| crystal | space group | theory | maximum theoretical PV efficiency for a 0.5-micrometer-thick absorber (direct absorption only) [%] |
|---|---|---|---|
| TlRb₂Cl₃ | Pmc2₁ | ML-r2SCAN shifted to the HSE06 gap + spin-orbit coupling | 0 |